# ML estimates for real and hypothetical materials (not simulated directly)

When Zr replacing Y in yttrium aluminium monoclinic (Y4Al2O9) (growth conditions most conducive to defect formation) is calculated with ML-r2SCAN with HSE06 band edges (remark: further charges may be stable), the formation energy with Fermi level in mid gap is -1.01 eV.